Crystal  Space group  System  Method  Remark  Result
amorphous Si64Al36 oxynitride with 49% N  -  -  ML-r2SCAN with HSE06's shift  a learned potential made the glass; this method failed a lab check  estimated Tauc-plot optical bandgap 5.2 eV
VO2  P4/mnc  (001) surface, from the bulk band edges  ML-HSE  -  ionization potential (IP) 6.6 eV